These calculated values have been blurred a little, so none is exact.

Our approximate DFT (r2SCAN) estimate of the energy on the substitutional site in the fourth atomic layer of Ge relative to the main interface site for Be in place of Ge at the interface of GaAs on Ge(110) (1.46×10¹⁴ per cm²) is about 0.14 eV.
Within the approximate DFT (r2SCAN) approximation, the solute-vacancy binding energy (positive = attractive) for Zn migration by the vacancy mechanism in Pt (Fm-3m, fcc, on Pt's site, paired with a vacancy of Pt) takes the value about -0.03 eV.
The value we adopt for the approximate r²SCAN+rVV10 with HSE06 band edges band offset CBM(top layer) − CBM(bottom layer) of a SnS/GaTe heterobilayer is about 0.4 eV.
For TaB on AlGaSb2(001) (remark: this method failed its lab check), we find the approximate r²SCAN with HSE06 band edges n-type Schottky barrier height to be about 0.23 eV.
Result for a MgBr$_2$/HfNBr heterobilayer, approximate r²SCAN+rVV10 with HSE06 band edges level, band offset CBM(top layer) − CBM(bottom layer): 1.69 eV.
